Estimated by a model fitted to DFT

V6Si5(010) deposited on ScRh3(100) by ML-predicted r2SCAN+rVV10 → work of interfacial separation 5.46 J/m^2
cubic CsPbBr3(100) deposited on AuBr(001) by ML-predicted r2SCAN+rVV10 → work of interfacial separation 0.27 J/m^2